Calculated results with some random noise added

| formula | system | theory | binding energy (positive if they attract) (between neutral defects) [eV] |
|---|---|---|---|
| wurtzite GaN | S at a site normally held by N adjacent to Sc on the Ga sublattice | approximate HSE06 | -0.22 |